Er3BeRhS7 (space group P63) by ML-r2SCAN -> Fröhlich polaron coupling constant for holes 1.38
Ba₂PSbO₆ (space group Fm3̄m) by ML-r²SCAN + spin-orbit coupling -> spin splitting of the valence band 0.00 meV
rubidium magnesium iodide (space group P6₃/mmc) by ML-r²SCAN+rVV10 -> m_e* (∥ ab) 0.49 m_0
CaTe2O5 (space group P21/c), N on O's site by ML-HSE06 (remark: further charges may be stable) -> charge-state transition level (-/0) under the CBM 3.18 eV
NaMg₃Ti₇SiO₁₆ (space group P1̄) by ML-HSE06 -> normal-incidence reflectance below the band gap 0.117
Ba₃Te₄ (space group R3̄m), neutral Te vacancy (V_Te) by ML-r²SCAN+rVV10 -> M_tot(with vacancy) − M_tot(pristine) -0.002 μB
CaYCuSeS₂ (space group Cmcm) by ML-r2SCAN -> conduction-band density-of-states effective mass 0.98 m_0
AlBiF₆ (space group R3̄), at 300 K by ML-r2SCAN -> lattice thermal conductivity of a polycrystal with 100 nm grains 1.80 W/(m K)
BaAu₃Al₄ (space group P4/mmm) by ML-r2SCAN -> mass per unit volume 8.22 g/cm^3
UOBr₄ (space group R3m) by ML-r²SCAN + spin-orbit coupling -> spin splitting of the valence band 20.35 meV
Bi₂Te₂S (space group R3m), at 300 K by ML-r²SCAN+rVV10 -> lattice thermal conductivity of a polycrystal with 100 nm grains 1.05 W/(m K)
LaAuCu₄ (space group Cmcm) by ML-r2SCAN -> smallest intraband plasma frequency 3.17 eV
YMgZnCrO₆ (space group P4̄m2) by ML-r2SCAN -> saturation magnetization 0.102 T
BaLaYO₄ (space group I4mm) by ML-r2SCAN -> transverse contraction ratio 0.308
Pr2O3 (space group P-3m1) by ML-r²SCAN shifted to the HSE06 gap -> n(E ⊥ c) at 589 nm 2.08
Pt(111)/Na₂O(111) interface by ML-r²SCAN+rVV10 (remark: this method failed a lab check) -> equilibrium contact angle 128 degrees
Ca₂CuO₂Br (space group R3̄m) by ML-r2SCAN -> hole effective mass in the ab plane 15.1 m_0
Sc₈AsTe₄S₃ (space group C2/m) by ML-r2SCAN -> R at λ = 550 nm 31.8 %
Sc3Ta6CoSb2As2 (space group Pc) by ML-r²SCAN+rVV10 -> luminous transmittance of a 10 nm thick film 24.1 %
TlEuI3 (space group P4/mbm) by ML-r²SCAN+rVV10 -> estimated E_g (with SOC) 0.69 eV
MnOCo2In3 (space group I4mm) by ML-r2SCAN -> max. atomic moment 3.72 μB
Ca₂CuN (space group Cmcm) by ML-r2SCAN -> percentage of solar radiation absorbed by an opaque slab 55.2 %
Mn4CoPt3 (space group I4/mmm) by ML-r2SCAN -> Young modulus 225 GPa
NiZn₈Cu₂ (space group C2/m) by ML-r2SCAN -> smallest intraband plasma frequency 6.90 eV
NaTiGaGe₃O₁₀ (space group Cm), (010) surface, from the bulk band edges by ML-r2SCAN -> conduction band minimum below the vacuum level 4.15 eV
Ni7Ir3Si4 (space group C2/m) by ML-r2SCAN -> luminous transmittance of a 10 nm thick film 21.9 %
Al₂RhPt (space group I4̄m2) by ML-r2SCAN -> average sound velocity 3.24 km/s
HfMnNiAl5 (space group I4mm) by ML-r2SCAN -> ε_2^inter(1 eV) 33.0
Mg₅Ag₄In (space group P4/mmm) by ML-r2SCAN -> percentage of solar radiation absorbed by an opaque slab 16.4 %
Ba₃Hf₂ZrO₉ (space group P3̄m1) by ML-r2SCAN -> Fröhlich polaron coupling constant for holes 4.1
K3TaSe4 (space group Pnma) by ML-r²SCAN+rVV10 -> conduction-band density-of-states effective mass 2.8 m_0
Sr₅CaTe₆ (space group C2/m) by ML-r²SCAN+rVV10 shifted to the HSE06 gap -> birefringence at 589 nm 0.0016